Estimated by a model fitted to DFT

According to ML-estimated r2SCAN+rVV10, Fm-3m Al(111) on R-3c AlF3(0001) (remark: this method failed a lab check: work of separation) has a work of separation of 0.27 J/m².